Machine-learning estimates, not calculations

{"compound": "TiB (101)/TiSe (10-10)", "method": "ML-r2SCAN+rVV10", "work of separation W_sep [J/m^2]": 2.6}
{"compound": "Al (111)/Pd2Si (0001)", "method": "ML-r2SCAN+rVV10", "work of separation W_sep [J/m^2]": 2.8}
{"compound": "YAg (110)/tetragonal MoO2 (101)", "method": "ML-r2SCAN+rVV10", "work of separation W_sep [J/m^2]": 3}
{"compound": "I4/mmm WSi2(101) on R-3m As(0001)", "method": "ML-r2SCAN+rVV10", "work of separation W_sep [J/m^2]": 1.1}
{"compound": "RuS2 (100)/SrTiN2 (001)", "method": "ML-r2SCAN+rVV10", "work of separation W_sep [J/m^2]": 0.9}
{"compound": "I4/mmm MoSi2(001) on P42/mnm ZnF2(110)", "method": "ML-r2SCAN+rVV10", "remark": "this method failed a lab check: work of separation", "work of separation W_sep [J/m^2]": 1.6}
{"compound": "Rh (100)/Ba3P2O8 (01-15)", "method": "ML-r2SCAN+rVV10", "remark": "this method failed a lab check: work of separation", "work of separation W_sep [J/m^2]": 1.2}
{"compound": "ZrS3 (001)/BaMoO4 (101)", "method": "ML-r2SCAN+rVV10", "work of separation W_sep [J/m^2]": 0.3}
{"compound": "TaNi2 (110)/InSe (0001) (P6_3/mmc)", "method": "ML-r2SCAN+rVV10", "remark": "this method failed a lab check: work of separation", "work of separation W_sep [J/m^2]": 1.2}
{"compound": "Ti (0001)/tetragonal BaTiO3 (110)", "method": "ML-r2SCAN+rVV10", "remark": "this method failed a lab check: work of separation", "work of separation W_sep [J/m^2]": 2.8}
{"compound": "ZrSiS (001)/TaSi2 (10-11)", "method": "ML-r2SCAN+rVV10", "work of separation W_sep [J/m^2]": 1.1}
{"compound": "I41/amd Sn(110) on R-3m KLaS2(10-11)", "method": "ML-r2SCAN+rVV10", "remark": "this method failed a lab check: work of separation", "work of separation W_sep [J/m^2]": 0.5}
{"compound": "brookite-structured TiO2 (001) with an Al (111) overlayer", "method": "ML-r2SCAN+rVV10", "remark": "this method failed a lab check: a work of adhesion's change between two substrates", "work of separation W_sep [J/m^2]": 1.3}
{"compound": "AlB2-type YSi2 (11-20)/SrY2O4 (100)", "method": "ML-r2SCAN+rVV10", "remark": "this method failed a lab check: work of separation", "work of separation W_sep [J/m^2]": 0.7}
{"compound": "LaRh2 (111)/ZrB2 (10-11)", "method": "ML-r2SCAN+rVV10", "work of separation W_sep [J/m^2]": 3.1}
{"compound": "FeSn (20-21)/Ca2Ge (001)", "method": "ML-r2SCAN+rVV10", "remark": "this method failed a lab check: work of separation", "work of separation W_sep [J/m^2]": 1.4}
{"compound": "I4/mcm Mo5Si3(101) on P42/mnm MgF2(101)", "method": "ML-r2SCAN+rVV10", "remark": "this method failed a lab check: work of separation", "work of separation W_sep [J/m^2]": 1}
{"compound": "Ag2O (110)/AgCl (110)", "method": "ML-r2SCAN+rVV10", "work of separation W_sep [J/m^2]": 1.1}
{"compound": "Fm-3m TaC(100) on Cmcm TiSi2(010)", "method": "ML-r2SCAN+rVV10", "work of separation W_sep [J/m^2]": 2.7}
{"compound": "I4/mmm Gd2BiO2(101) on Fd-3m LiGa(111)", "method": "ML-r2SCAN+rVV10", "work of separation W_sep [J/m^2]": 1.1}
{"compound": "P6/mmm YSi2(10-11) on P212121 GeF2(100)", "method": "ML-r2SCAN+rVV10", "remark": "this method failed a lab check: work of separation", "work of separation W_sep [J/m^2]": 0.5}
{"compound": "Sn (100)/HfSi (110)", "method": "ML-r2SCAN+rVV10", "work of separation W_sep [J/m^2]": 1.7}
{"compound": "Pbam Bi2Al4O9(010) on P-4m2 AlGaAs2(112) [zincblende (110)]", "method": "ML-r2SCAN+rVV10", "work of separation W_sep [J/m^2]": 0.8}
{"compound": "Dy (0001)/Sb (01-15)", "method": "ML-r2SCAN+rVV10", "work of separation W_sep [J/m^2]": 1.9}
{"compound": "Ta3N5 (011) with a Pd (001) overlayer", "method": "ML-r2SCAN+rVV10", "remark": "this method failed its lab check", "work of separation W_sep [J/m^2]": 2.1}
{"compound": "Ta4AlC3 (0001)/Pd3Te2 (010)", "method": "ML-r2SCAN+rVV10", "work of separation W_sep [J/m^2]": 3.3}
{"compound": "I-43m Pd16S7(110) on P4/mbm Ta3B2(110)", "method": "ML-r2SCAN+rVV10", "work of separation W_sep [J/m^2]": 4.3}
{"compound": "Cs (110)/BaZrO3 (110)", "method": "ML-r2SCAN+rVV10", "remark": "this method failed a lab check: work of separation", "work of separation W_sep [J/m^2]": 0.4}
{"compound": "β-W (111)/RbTbSe2 (0001)", "method": "ML-r2SCAN+rVV10", "remark": "this method failed a lab check: work of separation", "work of separation W_sep [J/m^2]": 0.6}
{"compound": "Ti2GaC (0001)/CdF2 (110)", "method": "ML-r2SCAN+rVV10", "remark": "this method failed a lab check: work of separation", "work of separation W_sep [J/m^2]": 3.9}
{"compound": "Ta2C (10-10)/TiAl3 (001)", "method": "ML-r2SCAN+rVV10", "work of separation W_sep [J/m^2]": 5.3}
{"compound": "Fm-3m Al(111) on Pm-3m HoRh(111)", "method": "ML-r2SCAN+rVV10", "work of separation W_sep [J/m^2]": 3.6}